# Learned estimates of DFT results

Task: estimate the ML-r²SCAN result for Ca2MnCuGeIr in Pmma (remark: without LO-TO splitting).
Answer: highest zone-center phonon frequency 270 cm-1